However they are worded, all statements below give machine-learned estimates of the named method's results, not calculations or measurements. Some random noise has been added.

Surrogate hybrid DFT (HSE06) predicts the neutral-interstitial binding energy for germanium containing the Ta_i defect attached to a vacancy with four P on neighbouring lattice sites to be 3.10 eV.
For interstitial H at an interface site in the CuGa2/Si(111) stack (remark: an idealized interface), surrogate DFT (r2SCAN) gives the bulk-to-interface transfer energy (dopant energy at the best interface site minus that in the semiconductor) as -0.4 eV.
Turning to the vacancy-centred N2Ga2V cluster in diamond cubic Si (Fd-3m), the surrogate hybrid DFT (HSE06) vacancy-dopant cluster binding energy (amount by which the neutral cluster lies below all its isolated neutral parts) amounts to 7.5 eV.
We consider F on S's site next to Se on S's site in 2H-MoS2 (P63/mmc), for which the surrogate hybrid DFT (HSE06) binding energy Eb for neutral pair from neutral constituents (positive = bound) is 0.12 eV.
In the surrogate hybrid DFT (HSE06) description of a complex of one vacancy and one Si and three B on adjoining lattice sites in diamond-cubic Ge, the total binding energy (energy released on assembling the neutral cluster from isolated neutral defects) is 0.2 eV.
For the Au-Te pair (Au_Sc–Te_O) in cubic Sc2O3 (Ia-3), the binding energy E_b (neutral defects, energy released on pairing) expected from surrogate hybrid DFT (HSE06) is about 3.0 eV.
Here the interstitial trapping energy (energy before capture minus energy after, neutral charge states throughout) for elemental silicon containing B at an interstitial site attached to a vacancy with three S on neighbouring lattice sites is given by surrogate hybrid DFT (HSE06) as 1.4 eV.
Checked the surrogate hybrid DFT (HSE06) binding energy Eb (isolated defects minus complex) for neutral pair from neutral constituents for the La-Zn pair (La(Ge)–Zn(Ge)) in diamond-cubic Ge (Fd-3m, no. 227) and got about 1.41 eV.
Next is Rh(111) in contact with KBr(001) across an interface containing Cr impurities at 1.4e15 cm⁻² (remark: not checked against measurements), where surrogate DFT (r2SCAN) puts the relaxed separation energy per unit area at 0.42 J m⁻².
